Predictions of a model fitted to DFT (not simulated directly).

1. AlSnIr₂ (Fm-3m, cubic), (111)-oriented surface: ML-RPBE adsorption energy of O by RPBE 0.61 eV